# Machine-learning estimates for materials that may not exist

ML-DFT-r2SCAN predicts that K5Ba3In5Pt3N4 (P4mm) has an estimated E$_{gap}$ of 0.0 eV.
ML-DFT-r2SCAN predicts that Hf2PtZn (Amm2) has an estimated E$_{gap}$ of 0.0 eV.